formula, theory, remark, n-type Schottky barrier height [eV]
PdSn3 deposited on InAlP2 (001), ML-r2SCAN with HSE06 band edges, this method failed a lab check, 1.19
ScPt3 deposited on AlGaSb2 (001), ML-r2SCAN with HSE06 band edges, this method failed a lab check, 0.50
BaGe6 deposited on c-BN (110), ML-r2SCAN with HSE06 band edges, this method failed a lab check, 1.85
La2Ni3 on AlGaAs2(001), ML-r2SCAN with HSE06 band edges, this method failed a lab check, 0.53